Predictions of a model fitted to DFT for materials that may not exist:

According to ML-r2SCAN+rVV10, Sc2Se2IBr in Cm has a mdh* of 0.98 m_0.
At the ML-r2SCAN+rVV10 level, Li4BaTe3 in P4/mmm shows a mdh* of 1.11 m_0.
At the ML-r2SCAN+rVV10 level, VK2OAs2 in P-1 shows a mdh* of 5.0 m_0.
According to ML-r²SCAN, Sn8RhGe7F48 in Fmmm has a mdh* of 4.9 m_0.
At the ML-r²SCAN level, AlCdTlF6 in Imma shows a mdh* of 12.9 m_0.
At the ML-r2SCAN+rVV10 level, Rb3Gd2US6 in C2/m shows a mdh* of 11.8 m_0.
According to ML-r2SCAN+rVV10, ZrInKCl6 in P-31c has a mdh* of 2.69 m_0.
According to ML-r²SCAN, SnBa6O8 in Fm-3m has a mdh* of 4.8 m_0.
According to ML-r²SCAN, NaCr2EuO8 in I-4m2 has a mdh* of 10.0 m_0.
At the ML-r2SCAN+rVV10 level, CaLiAg2Cl5 in Cmc2_1 shows a mdh* of 4.2 m_0.
At the ML-r²SCAN level, Mg4Al6O12S in P4/mmm shows a mdh* of 13.1 m_0.
According to ML-r2SCAN+rVV10, LaMnCuSe3 in P21/m has a mdh* of 2.33 m_0.